Neural-network predictions for materials that may not exist

According to ML-r2SCAN, BaIrNiGe2 (space group Pm) has a σ_abs/V for a small spherical nanoparticle in water at λ = 400–700 nm of 20.1 μm²/μm³.
At the ML-HSE06 level, the (001) surface of Ca2Al2SnO7 (space group P21) (from the bulk band edges) shows an electron affinity χ of 2.78 eV.
According to ML-r2SCAN shifted to the HSE06 gap, Rb3Bi(AsO4)2 (space group P-3m1) has an energy at which direct absorption first reaches 1 per micrometre of 4.88 eV.
At the ML-r2SCAN level, Sr4Li4Cd2In3 (space group R-3m) shows an ε2^inter(3 eV) of 7.10.
At the ML-r2SCAN level, Ga4Zr2Si (space group R-3m) shows an unscreened Drude ħω_p of 4.33 eV.
At the ML-r2SCAN shifted to the HSE06 gap level, SrLaZn2P3 (space group C2/m) shows an energy at which direct absorption first reaches 1 per micrometre of 1.48 eV.
At the ML-r2SCAN+rVV10 level, Ar (110) (Fm-3m)/Si (100) (Fd-3m) shows an interfacial dipole of -0.32 eV.
At the ML-r2SCAN level, Sc3RhIr2In2Sn (space group Amm2) shows a σ_abs/V for a small spherical nanoparticle in water at λ = 700–1350 nm of 7.03 μm²/μm³.
At the ML-r2SCAN level, Sr2Ni3CuGe4 (space group P-4m2) shows an ωp,min of 3.40 eV.
According to ML-r2SCAN, Al2IrZn (space group Pmmm) has an ε2^inter(1.5 eV) of 16.8.
At the ML-r2SCAN level, Ca5Mg6Al2Zn3Ag4 (space group P1) (remark: probably metallic, and in good metals electrons carry most of the heat) shows a minimum lattice thermal conductivity of 0.616 W/m-K.
At the ML-r2SCAN level, ScHf5Te6 (space group C2/m) shows an ε2^inter(3 eV) of 7.9.